Surrogate-model predictions

Task: estimate the ML-r²SCAN result for P hopping between interstitial positions in ordered crystalline ZnGaInO₄ (space group No. 10) (1+ charge state).
Answer: migration barrier 1.02 eV

Q: What does estimated r²SCAN give for Mn migration by the interstitial mechanism in ZrO2 (space group P42/nmc) (tetragonal, charge +3)?
A: The migration barrier is 2.07 eV.